Estimated by a model fitted to DFT

Q: What does estimated r2SCAN+rVV10 give for the I4/mmm Gd2BiO2 (001)/P63/mcm Zr5Ge3 (10-10) interface?
A: The work of separation W_sep is 2.7 J m-2.

Task: estimate the estimated r2SCAN+rVV10 result for I4/mcm V5Si3(100) on I41md NbP(001).
Answer: work of separation W_sep 5.78 J m-2

Q: What does estimated r2SCAN+rVV10 give for the I4/mmm VNi3 (001)/Pm-3m BaNbO3 (110) interface?
A: The work of separation W_sep is 2.43 J m-2.

Task: estimate the estimated r2SCAN+rVV10 result for Im-3m W(110) on Fm-3m Ba2MgWO6(100) (remark: this method failed a lab check: work of separation).
Answer: work of separation W_sep 2.11 J m-2

Task: estimate the estimated r2SCAN+rVV10 result for the Pm-3m LuMg (110)/I4/mmm In (101) interface.
Answer: work of separation W_sep 2.07 J m-2

Task: estimate the estimated r2SCAN+rVV10 result for the P6/mmm ThNi2 (10-11)/Fm-3m TaC (100) interface.
Answer: work of separation W_sep 2.51 J m-2

Q: What does estimated r2SCAN+rVV10 give for the Pbca ZnSb (010)/R-3m Ba3Nb2O8 (01-12) interface?
A: The work of separation W_sep is 0.68 J m-2.

Task: estimate the estimated r2SCAN+rVV10 result for Pm-3m NdCd(100) on Pnma PtSi(011).
Answer: work of separation W_sep 3.18 J m-2

Q: What does estimated r2SCAN+rVV10 give for the Pm-3m Mg3NF3 (100)/P63/mmc InSe (0001) interface?
A: The work of separation W_sep is 0.29 J m-2.

Q: What does estimated r2SCAN+rVV10 give for Fm-3m Ir2P(110) on P-3m1 Rb2PtC2(10-10) (remark: this method failed a lab check: work of separation)?
A: The work of separation W_sep is 0.69 J m-2.

Task: estimate the estimated r2SCAN+rVV10 result for the P21/m Pt6Si5 (001)/R-3m RbHoSe2 (0001) interface (remark: this method failed a lab check: work of separation).
Answer: work of separation W_sep 0.36 J m-2

Q: What does estimated r2SCAN+rVV10 give for the Pm-3m HoMg (100)/P63/mmc Tm (10-10) interface?
A: The work of separation W_sep is 2.05 J m-2.

Q: What does estimated r2SCAN+rVV10 give for the P6/mmm HfB2 (11-20)/Im-3m Fe (100) interface?
A: The work of separation W_sep is 4.53 J m-2.

Task: estimate the estimated r2SCAN+rVV10 result for the P6422 TaSi2 (10-10)/Pm-3m MgPd (100) interface.
Answer: work of separation W_sep 3.54 J m-2

Q: What does estimated r2SCAN+rVV10 give for the P-3m1 TiTe2 (0001)/Pnma NiGe (101) interface?
A: The work of separation W_sep is 1.14 J m-2.

Task: estimate the estimated r2SCAN+rVV10 result for the Pm-3n Nb3Ge (100)/R-3m Bi3Se4 (0001) interface.
Answer: work of separation W_sep 2.77 J m-2

Q: What does estimated r2SCAN+rVV10 give for the Pnma Sr3SiO (100)/F-43m CuI (110) interface?
A: The work of separation W_sep is 0.57 J m-2.

Task: estimate the estimated r2SCAN+rVV10 result for the Pm-3m SmRh (110)/Pnma SrHfO3 (010) interface (remark: this method failed a lab check: work of separation).
Answer: work of separation W_sep 2.09 J m-2

Task: estimate the estimated r2SCAN+rVV10 result for the Im-3m Li (110)/R-3m LiCoO2 (0001) interface (remark: this method failed a lab check: work of separation).
Answer: work of separation W_sep 1.62 J m-2

Q: What does estimated r2SCAN+rVV10 give for the Fm-3m LaH2 (111)/R-3m RbDyO2 (10-11) interface (remark: this method failed a lab check: work of separation)?
A: The work of separation W_sep is 0.83 J m-2.

Q: What does estimated r2SCAN+rVV10 give for P-6m2 NbN(10-12) on I4/mcm Hf2Si(211)?
A: The work of separation W_sep is 4.08 J m-2.

Q: What does estimated r2SCAN+rVV10 give for the I4/mmm MoSi2 (110)/P-1 Bi4O7 (010) interface (remark: this method failed a lab check: work of separation)?
A: The work of separation W_sep is 1.1 J m-2.

Q: What does estimated r2SCAN+rVV10 give for I4/mmm TaNi2(001) on Immm V3B4(001)?
A: The work of separation W_sep is 4.99 J m-2.

Q: What does estimated r2SCAN+rVV10 give for the Fm-3m Ni (111)/P63/mmc Nb4AlC3 (0001) interface?
A: The work of separation W_sep is 5.09 J m-2.

Q: What does estimated r2SCAN+rVV10 give for the R-3m Ti5Al2C3 (0001)/Fm-3m TiN (100) interface?
A: The work of separation W_sep is 3 J m-2.

Task: estimate the estimated r2SCAN+rVV10 result for the Fm-3m Ag (110)/Fm-3m AcH2 (110) interface.
Answer: work of separation W_sep 1.83 J m-2

Q: What does estimated r2SCAN+rVV10 give for the I4/mmm Gd2BiO2 (103)/I-42d AgAlS2 (101) interface (remark: this method failed a lab check: work of separation)?
A: The work of separation W_sep is 0.98 J m-2.

Q: What does estimated r2SCAN+rVV10 give for the P4/mmm CoPt (100)/C2/m NbSb2 (20-1) interface?
A: The work of separation W_sep is 3.25 J m-2.

Task: estimate the estimated r2SCAN+rVV10 result for Pm-3m SmRh(110) on Cmcm Sr3Sn2O7(100) (remark: this method failed a lab check: work of separation).
Answer: work of separation W_sep 1.57 J m-2

Task: estimate the estimated r2SCAN+rVV10 result for the Pm-3m TbZn (100)/P6/mmm YSi2 (11-20) interface.
Answer: work of separation W_sep 2.43 J m-2

Task: estimate the estimated r2SCAN+rVV10 result for the Im-3m Mo (100)/P21/m ZrTe3 (001) interface.
Answer: work of separation W_sep 2.43 J m-2

Q: What does estimated r2SCAN+rVV10 give for the P4/nmm CuMnAs (100)/I4/mmm Ba2ZnN2 (101) interface (remark: this method failed a lab check: work of separation)?
A: The work of separation W_sep is 0.66 J m-2.